Estimates, from a fitted model

For each compound: ML-estimated shear modulus [GPa]; ML-estimated hardness H [gigapascals]; ML-estimated bulk modulus [GPa]
Sr3Tb2In6O15: 66, 7.2, 140
BaCa4Ni3W2S14: 26.9, 2.99, 53
Ca3Al2Mn3O12: 96, 12.0, 160
cerium diphosphide: 48.9, 6.0, 79
Hf6AlSiO4: 97, 11.6, 200
Ag0.65Ge0.35: 24.5, 2.30, 90
GaOCl: 21.2, 3.17, 32
GdAs4Ga3: 36.5, 5.3, 72
BeAl2Te4: 23.1, 2.78, 40
TmNi4Te (P6/mmm, No. 191): 48.3, 4.61, 130
ErNi2C2: 73, 6.6, 170
Imm2 Mg2SiRb2O5: 35.3, 5.3, 70
Ti3Sn0.45Ge0.55C2: 122, 3.43, 170
Cr2SiCo (P6_3/mmc, No. 194): 110, 10.3, 190
C0.92O0.08: 69, 28.1, 90
TmNi4P: 74, 6.8, 170
SCo2Al10: 62, 5.5, 100
HoPt2B2C: 89, 9.3, 220
SrGd2In2O7: 67, 7.8, 150
tin tetrachloride (P2_1/c, No. 14): 4.34, 0.54, 7.6
cobalt(III) oxide: 113, 16.4, 240
Pt0.9Ru0.1: 73, 1.09, 270
Y1.2Er0.8Ni1.9Mg: 28.0, 3.60, 70
NbHgGa (P6_3/mmc, No. 194): 68, 3.14, 130